Surrogate-model predictions for real and hypothetical materials (not simulated directly).

Within an ML model of a dielectric-dependent hybrid+SOC, the Na<sub>0.5</sub>K<sub>0.5</sub>NbO<sub>3</sub>/Sr<sub>0.5</sub>Ca<sub>0.5</sub>Hf<sub>0.75</sub>Sn<sub>0.25</sub>O<sub>3</sub> heterojunction (substrate: CaZrO<sub>3</sub>(001)) (remark: this method failed a lab check) is found to have a valence band offset of K<sub>0.5</sub>Na<sub>0.5</sub>NbO<sub>3</sub> with respect to Sr<sub>0.5</sub>Ca<sub>0.5</sub>Hf<sub>0.75</sub>Sn<sub>0.25</sub>O<sub>3</sub> of 0.69 eV. the β-Al<sub>1.25</sub>In<sub>0.5</sub>Ga<sub>0.25</sub>O<sub>3</sub>/β-Ga<sub>1.25</sub>Al<sub>0.75</sub>O<sub>3</sub> heterojunction (substrate: β-Al<sub>1.25</sub>Ga<sub>0.75</sub>O<sub>3</sub>(−201)) was studied in an ML model of a dielectric-dependent hybrid+SOC (remark: this method failed a lab check), where its valence band offset of β-Al<sub>1.25</sub>In<sub>0.5</sub>Ga<sub>0.25</sub>O<sub>3</sub> with respect to β-Al<sub>0.75</sub>Ga<sub>1.25</sub>O<sub>3</sub> equals 0.32 eV. the silver niobate/Ca<sub>0.5</sub>Ba<sub>0.5</sub>TiO<sub>3</sub> heterojunction (substrate: CaHfO<sub>3</sub>(001)) was studied in an ML model of a dielectric-dependent hybrid+SOC (remark: this method failed a lab check), where its valence band offset of AgNbO<sub>3</sub> with respect to Ba<sub>0.5</sub>Ca<sub>0.5</sub>TiO<sub>3</sub> equals 0.58 eV. the KNb<sub>0.5</sub>Ta<sub>0.5</sub>O<sub>3</sub>/Pb<sub>0.5</sub>Sr<sub>0.5</sub>ZrO<sub>3</sub> heterojunction (substrate: PbHfO<sub>3</sub>(001)) was studied in an ML model of a dielectric-dependent hybrid+SOC (remark: this method failed a lab check), where its valence band offset of KTa<sub>0.5</sub>Nb<sub>0.5</sub>O<sub>3</sub> with respect to Sr<sub>0.5</sub>Pb<sub>0.5</sub>ZrO<sub>3</sub> equals -0.65 eV. the barium titanate/lanthanum scandate heterojunction (substrate: PrScO<sub>3</sub>(001)) was studied in an ML model of a dielectric-dependent hybrid+SOC (remark: this method failed a lab check), where its valence band offset of BaTiO<sub>3</sub> with respect to LaScO<sub>3</sub> equals 0.34 eV. NaTa0.5Nb0.5O3/La0.5Bi0.5ScO3 on BaTiO3(001) was studied in an ML model of a dielectric-dependent hybrid+SOC (remark: this method failed a lab check), where its valence band offset of NaTa<sub>0.5</sub>Nb<sub>0.5</sub>O<sub>3</sub> with respect to La<sub>0.5</sub>Bi<sub>0.5</sub>ScO<sub>3</sub> equals -0.71 eV. the YLuO<sub>3</sub>/Pb<sub>0.5</sub>Ba<sub>0.5</sub>SnO<sub>3</sub> heterojunction (substrate: Ba<sub>0.5</sub>Pb<sub>0.5</sub>HfO<sub>3</sub>(001)) was studied in an ML model of a dielectric-dependent hybrid+SOC (remark: this method failed a lab check), where its valence band offset of YLuO<sub>3</sub> with respect to Ba<sub>0.5</sub>Pb<sub>0.5</sub>SnO<sub>3</sub> equals 0.49 eV. Within an ML model of a dielectric-dependent hybrid+SOC, the La<sub>0.5</sub>Bi<sub>0.5</sub>Al<sub>0.75</sub>Sc<sub>0.25</sub>O<sub>3</sub>/calcium zirconate heterojunction (substrate: KTa<sub>0.25</sub>Sb<sub>0.75</sub>O<sub>3</sub>(001)) (remark: this method failed a lab check) is found to have a valence band offset of La<sub>0.5</sub>Bi<sub>0.5</sub>Al<sub>0.75</sub>Sc<sub>0.25</sub>O<sub>3</sub> with respect to CaZrO<sub>3</sub> of 0.77 eV. Within an ML model of a dielectric-dependent hybrid+SOC, the β-Ga<sub>1.75</sub>In<sub>0.25</sub>O<sub>3</sub>/β-Ga<sub>1.25</sub>Al<sub>0.75</sub>O<sub>3</sub> heterojunction (substrate: β-In<sub>0.25</sub>Ga<sub>1.75</sub>O<sub>3</sub>(−201)) (remark: this method failed a lab check) is found to have a valence band offset of β-In<sub>0.25</sub>Ga<sub>1.75</sub>O<sub>3</sub> with respect to β-Al<sub>0.75</sub>Ga<sub>1.25</sub>O<sub>3</sub> of 0.14 eV. the Ba<sub>0.5</sub>Pb<sub>0.5</sub>Zr<sub>0.5</sub>Hf<sub>0.5</sub>O<sub>3</sub>/strontium stannate heterojunction (substrate: AgTaO<sub>3</sub>(001)) was studied in an ML model of a dielectric-dependent hybrid+SOC (remark: this method failed a lab check), where its valence band offset of Ba<sub>0.5</sub>Pb<sub>0.5</sub>Zr<sub>0.5</sub>Hf<sub>0.5</sub>O<sub>3</sub> with respect to SrSnO<sub>3</sub> equals 1.31 eV. LaScO3/LaSc0.75Lu0.25O3 on SrZrO3(001) was studied in an ML model of a dielectric-dependent hybrid+SOC (remark: this method failed a lab check), where its valence band offset of LaScO<sub>3</sub> with respect to LaSc<sub>0.75</sub>Lu<sub>0.25</sub>O<sub>3</sub> equals -0.16 eV. the Pb<sub>0.5</sub>Ca<sub>0.5</sub>TiO<sub>3</sub>/Pb<sub>0.5</sub>Sr<sub>0.5</sub>HfO<sub>3</sub> heterojunction (substrate: BiYO<sub>3</sub>(001)) was studied in an ML model of a dielectric-dependent hybrid+SOC (remark: this method failed a lab check), where its valence band offset of Ca<sub>0.5</sub>Pb<sub>0.5</sub>TiO<sub>3</sub> with respect to Sr<sub>0.5</sub>Pb<sub>0.5</sub>HfO<sub>3</sub> equals 0.34 eV. Within an ML model of a dielectric-dependent hybrid+SOC, the potassium niobate/LaSc<sub>0.5</sub>Ga<sub>0.5</sub>O<sub>3</sub> heterojunction (substrate: La<sub>0.5</sub>Bi<sub>0.5</sub>Al<sub>0.25</sub>In<sub>0.75</sub>O<sub>3</sub>(001)) (remark: this method failed a lab check) is found to have a valence band offset of KNbO<sub>3</sub> with respect to LaGa<sub>0.5</sub>Sc<sub>0.5</sub>O<sub>3</sub> of 0.20 eV. β-Al0.75Ga1.25O3/β-Al1.5Ga0.5O3 on β-Al1.25In0.5Ga0.25O3(−201) was studied in an ML model of a dielectric-dependent hybrid+SOC (remark: this method failed a lab check), where its valence band offset of β-Al<sub>0.75</sub>Ga<sub>1.25</sub>O<sub>3</sub> with respect to β-Al<sub>1.5</sub>Ga<sub>0.5</sub>O<sub>3</sub> equals 0.26 eV. the β-Al<sub>0.25</sub>In<sub>0.25</sub>Ga<sub>1.5</sub>O<sub>3</sub>/β-Al<sub>1.25</sub>In<sub>0.5</sub>Ga<sub>0.25</sub>O<sub>3</sub> heterojunction (substrate: β-Al<sub>0.5</sub>In<sub>0.25</sub>Ga<sub>1.25</sub>O<sub>3</sub>(001)) was studied in an ML model of a dielectric-dependent hybrid+SOC (remark: this method failed a lab check), where its valence band offset of β-Al<sub>0.25</sub>In<sub>0.25</sub>Ga<sub>1.5</sub>O<sub>3</sub> with respect to β-Al<sub>1.25</sub>In<sub>0.5</sub>Ga<sub>0.25</sub>O<sub>3</sub> equals 0.15 eV. the β-Ga<sub>1.75</sub>Al<sub>0.25</sub>O<sub>3</sub>/β-Al<sub>0.75</sub>In<sub>0.5</sub>Ga<sub>0.75</sub>O<sub>3</sub> heterojunction (substrate: β-Al<sub>1.25</sub>In<sub>0.5</sub>Ga<sub>0.25</sub>O<sub>3</sub>(−201)) was studied in an ML model of a dielectric-dependent hybrid+SOC (remark: this method failed a lab check), where its valence band offset of β-Al<sub>0.25</sub>Ga<sub>1.75</sub>O<sub>3</sub> with respect to β-Al<sub>0.75</sub>In<sub>0.5</sub>Ga<sub>0.75</sub>O<sub>3</sub> equals -0.26 eV. β-Al0.5In0.5GaO3/β-In0.25Ga1.75O3 on β-Ga2O3(001) was studied in an ML model of a dielectric-dependent hybrid+SOC (remark: this method failed a lab check), where its valence band offset of β-Al<sub>0.5</sub>In<sub>0.5</sub>GaO<sub>3</sub> with respect to β-In<sub>0.25</sub>Ga<sub>1.75</sub>O<sub>3</sub> equals 0.21 eV. the Ag<sub>0.5</sub>Na<sub>0.5</sub>NbO<sub>3</sub>/silver tantalate heterojunction (substrate: GdScO<sub>3</sub>(001)) was studied in an ML model of a dielectric-dependent hybrid+SOC (remark: this method failed a lab check), where its valence band offset of Na<sub>0.5</sub>Ag<sub>0.5</sub>NbO<sub>3</sub> with respect to AgTaO<sub>3</sub> equals 0.07 eV. the β-Al<sub>1.25</sub>In<sub>0.25</sub>Ga<sub>0.5</sub>O<sub>3</sub>/β-Ga<sub>0.75</sub>Al<sub>1.25</sub>O<sub>3</sub> heterojunction (substrate: β-Al<sub>0.25</sub>Ga<sub>1.75</sub>O<sub>3</sub>(001)) was studied in an ML model of a dielectric-dependent hybrid+SOC (remark: this method failed a lab check), where its valence band offset of β-Al<sub>1.25</sub>In<sub>0.25</sub>Ga<sub>0.5</sub>O<sub>3</sub> with respect to β-Al<sub>1.25</sub>Ga<sub>0.75</sub>O<sub>3</sub> equals 0.01 eV. the β-Al<sub>0.75</sub>In<sub>0.5</sub>Ga<sub>0.75</sub>O<sub>3</sub>/β-AlGa<sub>0.5</sub>In<sub>0.5</sub>O<sub>3</sub> heterojunction (substrate: β-Al<sub>0.75</sub>Ga<sub>1.25</sub>O<sub>3</sub>(001)) was studied in an ML model of a dielectric-dependent hybrid+SOC (remark: this method failed a lab check), where its valence band offset of β-Al<sub>0.75</sub>In<sub>0.5</sub>Ga<sub>0.75</sub>O<sub>3</sub> with respect to β-AlIn<sub>0.5</sub>Ga<sub>0.5</sub>O<sub>3</sub> equals 0.07 eV. KNbO3/SrHf0.25Sn0.75O3 on AgTaO3(001) was studied in an ML model of a dielectric-dependent hybrid+SOC (remark: this method failed a lab check), where its valence band offset of KNbO<sub>3</sub> with respect to SrHf<sub>0.25</sub>Sn<sub>0.75</sub>O<sub>3</sub> equals 0.60 eV. the Ca<sub>0.5</sub>Sr<sub>0.5</sub>ZrO<sub>3</sub>/bismuth scandate heterojunction (substrate: BaSnO<sub>3</sub>(001)) was studied in an ML model of a dielectric-dependent hybrid+SOC (remark: this method failed a lab check), where its valence band offset of Sr<sub>0.5</sub>Ca<sub>0.5</sub>ZrO<sub>3</sub> with respect to BiScO<sub>3</sub> equals -1.20 eV. Within an ML model of a dielectric-dependent hybrid+SOC, KTaO3/NaSbO3 on SrTiO3(001) (remark: this method failed a lab check) is found to have a valence band offset of KTaO<sub>3</sub> with respect to NaSbO<sub>3</sub> of 0.53 eV. Within an ML model of a dielectric-dependent hybrid+SOC, La0.5Bi0.5ScO3/KTa0.25Sb0.75O3 on SrZrO3(001) (remark: this method failed a lab check) is found to have a valence band offset of La<sub>0.5</sub>Bi<sub>0.5</sub>ScO<sub>3</sub> with respect to KTa<sub>0.25</sub>Sb<sub>0.75</sub>O<sub>3</sub> of 0.98 eV. the potassium niobate/PbTi<sub>0.25</sub>Hf<sub>0.75</sub>O<sub>3</sub> heterojunction (substrate: CaTiO<sub>3</sub>(001)) was studied in an ML model of a dielectric-dependent hybrid+SOC (remark: this method failed a lab check), where its valence band offset of KNbO<sub>3</sub> with respect to PbHf<sub>0.75</sub>Ti<sub>0.25</sub>O<sub>3</sub> equals -1.20 eV. Within an ML model of a dielectric-dependent hybrid+SOC, the strontium hafnate/KSb<sub>0.75</sub>Nb<sub>0.25</sub>O<sub>3</sub> heterojunction (substrate: Ba<sub>0.5</sub>Ca<sub>0.5</sub>Zr<sub>0.75</sub>Ti<sub>0.25</sub>O<sub>3</sub>(001)) (remark: this method failed a lab check) is found to have a valence band offset of SrHfO<sub>3</sub> with respect to KNb<sub>0.25</sub>Sb<sub>0.75</sub>O<sub>3</sub> of -0.07 eV. the silver antimonate/yttrium indium oxide heterojunction (substrate: SrTiO<sub>3</sub>(001)) was studied in an ML model of a dielectric-dependent hybrid+SOC (remark: this method failed a lab check), where its valence band offset of AgSbO<sub>3</sub> with respect to YInO<sub>3</sub> equals 0.50 eV. the Y<sub>0.5</sub>La<sub>0.5</sub>ScO<sub>3</sub>/PbTi<sub>0.5</sub>Hf<sub>0.5</sub>O<sub>3</sub> heterojunction (substrate: SrTiO<sub>3</sub>(001)) was studied in an ML model of a dielectric-dependent hybrid+SOC (remark: this method failed a lab check), where its valence band offset of La<sub>0.5</sub>Y<sub>0.5</sub>ScO<sub>3</sub> with respect to PbHf<sub>0.5</sub>Ti<sub>0.5</sub>O<sub>3</sub> equals -0.97 eV. Within an ML model of a dielectric-dependent hybrid+SOC, the calcium hafnate/strontium titanate heterojunction (substrate: PrScO<sub>3</sub>(001)) (remark: this method failed a lab check) is found to have a valence band offset of CaHfO<sub>3</sub> with respect to SrTiO<sub>3</sub> of -0.79 eV. the yttrium scandate/lead titanate heterojunction (substrate: LaGaO<sub>3</sub>(001)) was studied in an ML model of a dielectric-dependent hybrid+SOC (remark: this method failed a lab check), where its valence band offset of YScO<sub>3</sub> with respect to PbTiO<sub>3</sub> equals -1.19 eV. Within an ML model of a dielectric-dependent hybrid+SOC, the BiLu<sub>0.5</sub>Al<sub>0.5</sub>O<sub>3</sub>/calcium stannate heterojunction (substrate: PbTiO<sub>3</sub>(001)) (remark: this method failed a lab check) is found to have a valence band offset of BiAl<sub>0.5</sub>Lu<sub>0.5</sub>O<sub>3</sub> with respect to CaSnO<sub>3</sub> of 1.44 eV. Within an ML model of a dielectric-dependent hybrid+SOC, PbSnO3/BiGa0.5In0.5O3 on LaScO3(001) (remark: this method failed a lab check) is found to have a valence band offset of PbSnO<sub>3</sub> with respect to BiGa<sub>0.5</sub>In<sub>0.5</sub>O<sub>3</sub> of -0.25 eV.